# Surrogate-model predictions for real and hypothetical materials (not calculations)

ML-DFT-r2SCAN run on MgGa2C2 (space group P3) finished: estimated E_gap = 0.87 eV
ML-DFT-r2SCAN run on Ta2CSe (space group P3m1) finished: modulus of rigidity = 53 GPa
ML-r²SCAN+rVV10 run on Fr3LaPt2BiSb3(001) surface (space group P21/m) finished: IP = 2.13 eV
ML-DFT-r2SCAN run on Ag10C3S11 (space group P-1) finished: conduction-band effective mass = 0.36 m₀
ML-r²SCAN+rVV10 run on H7C8ClO3 (space group P21) finished: conduction-band effective mass = 6.6 m₀
ML-DFT-HSE06 run on Mg2OS(012) surface (space group Pmmn), from the bulk band edges finished: IP = 5.95 eV
ML-DFT-r2SCAN run on KRb2Tl6F9(201) surface (space group P-42m) finished: E_surf = 0.18 J/m^2
ML-HSE06+SOC run on Ge/Ga0.4375In0.5625P interface, pseudomorphic on GaAs(001) (remark: this method failed a lab check) finished: Ev(Ge) - Ev(In0.5625Ga0.4375P) = 0.96 eV